Machine-learning estimates, not calculations

ML-predicted HSE06 hybrid DFT run on polar orthorhombic hafnium oxide (Pca21), defect pair of a sodium-for-hafnium substitution and a lutetium-for-hafnium substitution (remark: shallow levels aren't counted) finished: transition level above valence band (0/-1) = 0.97 eV
ML-HSE06 hybrid DFT run on beta-silicon nitride, defect pair of the silicon vacancy and a boron-for-silicon substitution finished: binding energy (positive if they attract) (B_Si(-1) + v_Si(-1) → B_Si–v_Si(-2)) = 0.19 eV
ML-HSE06 hybrid DFT run on monoclinic zirconia, defect pair of cobalt at an interstitial site and a selenium-for-oxygen substitution finished: binding energy (positive if they attract) (Se_O(+2) + Co_i(+3) → Se_O–Co_i(+5)) = -0.54 eV
estimated HSE06 hybrid DFT run on 4H-silicon carbide, defect pair of an oxygen-for-carbon substitution and a beryllium-for-carbon substitution (remark: shallow levels aren't counted) finished: transition level above valence band (+2/+1) = 0.12 eV
ML-predicted HSE06 hybrid DFT run on germanium (Ge), defect pair of potassium at an interstitial site and a phosphorus substitutional (remark: shallow levels aren't counted) finished: transition level above valence band (+2/0) = 0.54 eV
estimated HSE06 hybrid DFT run on hexagonal lanthanum oxide, defect pair of sodium at an interstitial site and a sulfur-for-oxygen substitution finished: binding energy (positive if they attract) (S_O(+2) + Na_i(+1) → S_O–Na_i(+3)) = -0.08 eV
ML-estimated r2SCAN meta-GGA run on ZrN (Fm-3m), vanadium migration by the vacancy mechanism, rock-salt, on Zr's site, paired with a vacancy of Zr finished: migration barrier = 3.83 eV
ML-predicted HSE06 hybrid DFT run on wurtzite AlN (P63mc), C on Al's site next to Y on Al's site finished: binding energy (positive if they attract) (C_Al(-3) + Y_Al(0) + 2 e⁻ → C_Al–Y_Al(-5)) = 1.1 eV
surrogate HSE06 hybrid DFT run on hafnon (hafnium silicate), defect pair of a sodium-for-silicon substitution and a germanium-for-hafnium substitution (remark: shallow levels aren't counted) finished: transition level above valence band (-1/-2) = 2.5 eV
ML-HSE06 hybrid DFT run on ZrSiO4 (I41/amd), Mg on Zr's site next to Ta on Si's site (remark: shallow levels aren't counted) finished: transition level above valence band (+2/+1) = 0.02 eV
ML-estimated HSE06 hybrid DFT run on orthorhombic disilicon dinitride oxide (Si2N2O) (Cmc21), defect pair of iron at an interstitial site and an oxygen-on-nitrogen antisite defect finished: binding energy (positive if they attract) (between neutral defects) = 1.29 eV
estimated HSE06 hybrid DFT run on monoclinic IGZO (InGaZnO4) (P2/m), defect pair of a tungsten-for-zinc substitution and a phosphorus-for-indium substitution, long-range-ordered alloy (remark: shallow levels aren't counted) finished: transition level below conduction band (+4/+3) = 0.81 eV
ML-HSE06 hybrid DFT run on antiferrodistortive strontium titanate, defect pair of a magnesium-for-titanium substitution and a lithium-for-titanium substitution (remark: shallow levels aren't counted) finished: transition level above valence band (-3/-5) = 1.29 eV
estimated HSE06 hybrid DFT run on magnesium oxide (MgO), defect pair of the oxygen vacancy and a chlorine-for-oxygen substitution finished: binding energy (positive if they attract) (Cl_O(+1) + v_O(+1) → Cl_O–v_O(+2)) = -0.25 eV
estimated HSE06 hybrid DFT run on aluminum arsenide (AlAs), nitrogen interstitial migration, q = -3 finished: migration barrier = 1.59 eV
surrogate HSE06 hybrid DFT run on cubic diamond (carbon), defect pair of a zinc substitutional and an oxygen substitutional (remark: shallow levels aren't counted) finished: transition level above valence band (0/-1) = 2.16 eV
ML-HSE06 hybrid DFT run on rutile tin dioxide (P42/mnm), cadmium interstitial migration, q = +2 finished: migration barrier = 0.18 eV
estimated HSE06 hybrid DFT run on cadmium telluride (CdTe), palladium interstitial migration, q = 0 finished: migration barrier = 0.48 eV
ML-predicted HSE06 hybrid DFT run on alpha-alumina, defect pair of carbon at an interstitial site and a fluorine-for-oxygen substitution (remark: shallow levels aren't counted) finished: transition level above valence band (-1/-3) = 7.44 eV
ML-predicted HSE06 hybrid DFT run on rutile TiO2 (P42/mnm), C on O's site next to a vacancy of O finished: binding energy (positive if they attract) (C_O(+4) + v_O(+2) → C_O–v_O(+6)) = 0.3 eV
ML-estimated HSE06 hybrid DFT run on zinc-blende ZnS (F-43m), Ni on Zn's site next to Ni on Zn's site finished: binding energy (positive if they attract) (Ni_Zn(-1) + Ni_Zn(0) → Ni_Zn–Ni_Zn(-1)) = 0.21 eV
estimated HSE06 hybrid DFT run on zinc telluride (ZnTe), defect pair of a tungsten-for-zinc substitution and an aluminum-for-zinc substitution (remark: shallow levels aren't counted) finished: transition level above valence band (+1/0) = 1.69 eV
ML-predicted HSE06 hybrid DFT run on beta-Ga2O3 (C2/m), Cd on Ga's site next to W on Ga's site finished: binding energy (positive if they attract) (Cd_Ga(-1) + W_Ga(0) → Cd_Ga–W_Ga(-1)) = 0.09 eV
ML-predicted HSE06 hybrid DFT run on silicon (Si), defect pair of cobalt at an interstitial site and a vanadium substitutional (remark: shallow levels aren't counted) finished: transition level above valence band (+1/0) = 0.49 eV
ML-estimated HSE06 hybrid DFT run on alpha-quartz silica (P3221), defect pair of a strontium-for-silicon substitution and an iron-for-silicon substitution finished: binding energy (positive if they attract) (Fe_Si(-1) + Sr_Si(-2) → Fe_Si–Sr_Si(-3)) = -1.57 eV
surrogate r2SCAN meta-GGA run on GaAs (F-43m), Hf migration by the interstitial mechanism, zinc-blende, charge +4 finished: migration barrier = 2.29 eV
ML-predicted HSE06 hybrid DFT run on gallium nitride (GaN), defect pair of an yttrium-for-gallium substitution and a hafnium-for-gallium substitution finished: binding energy (positive if they attract) (Fermi level at the conduction band's bottom) = 0.07 eV
surrogate HSE06 hybrid DFT run on bixbyite indium oxide (Ia-3), defect pair of a scandium-for-indium substitution and a cadmium-for-indium substitution (remark: shallow levels aren't counted) finished: transition level above valence band (+1/0) = 0.54 eV
ML-estimated HSE06 hybrid DFT run on indium phosphide (InP), defect pair of a sodium-for-indium substitution and an arsenic-for-phosphorus substitution (remark: shallow levels aren't counted) finished: transition level above valence band (+1/0) = 0.04 eV
surrogate HSE06 hybrid DFT run on zincblende boron arsenide (F-43m), vacancy-mediated calcium diffusion on the boron sublattice, q = -4 finished: migration barrier = 4.01 eV
surrogate HSE06 hybrid DFT run on rhombohedral LaAlO3 (R-3c), In on La's site next to interstitial N (remark: shallow levels aren't counted) finished: transition level below conduction band (0/-1) = 2.64 eV
ML-estimated r2SCAN meta-GGA run on WSe2 (P63/mmc), Ta migration by the interstitial mechanism, bulk 2H, charge +2 finished: migration barrier = 1.8 eV